Estimated by a model fitted to DFT

barium orthovanadate (0001) (R-3m)/Ge2ON2(100) (Cmc21) was studied in estimated r2SCAN+rVV10, where its interface separation energy equals 0.74 J/m².